Neural-network predictions for materials that may not exist (not simulated directly)

formula; space group; case; method; remark; result
a-Se63As34Hf3; -; -; ML-r2SCAN+rVV10; a learned potential made the glass; Young modulus 15.4 GPa
monoclinic As4 Si2 Sr3; C2/c; substitutional selenium on the arsenic site (SeAs); ML-DD-RSH-CAM; further charges may be stable; (+/0) thermodynamic transition level above the valence band edge 1.57 eV
V (110) on Zr-terminated SrZrO3 (010); -; -; ML-r2SCAN+rVV10 with HSE06 band edges; -; electron injection barrier 1.21 eV
P21/c MoO2(10-1) on R-3c Al2O3(0001), fit 2; -; -; ML-r2SCAN+rVV10; this method failed a lab check; work of separation per unit area 0.96 J/m2
RuTa4N3; P-6m2; Ru and Ta on each other's sites, charge: 0; ML-r2SCAN meta-GGA; -; defect formation energy E_form of a closely spaced antisite pair 1.59 eV
monoclinic Ba1 Hf1 Mo1 N4; P21/m; -; ML-r2SCAN meta-GGA; -; effective mass of electrons 1.37 m0
monoclinic Cd1 Ho1 Li1 P2; P2/m; (0 0 1) face; ML-r2SCAN+rVV10; 4f levels left out; VBM depth below vacuum 3.98 eV
orthorhombic As3 Nd3 Se3 Te6 V2; P212121; -; ML-r2SCAN+rVV10; 4f levels left out; predicted energy band gap 0.27 eV
triclinic As3 K6 O14 Te1; P-1; -; ML-r2SCAN meta-GGA; -; hole effective mass 25.2 m0
wurtz-stannite Cu2ZnSiS4 (010) on cubic BeSe (100), coincidence cell 2; -; -; ML-r2SCAN+rVV10 with HSE06 band edges; -; VBO (Cu2ZnSiS4 relative to BeSe) -0.49 eV
monoclinic Ca1 Np1 Rb2 Se4; P2/m; -; ML-r2SCAN+rVV10; -; hole effective mass 1.43 m0
YSe; Fm-3m; Se migration by the interstitial mechanism, path: the easiest; ML-r2SCAN on a learned potential's paths; -; barrier height for migration 0.28 eV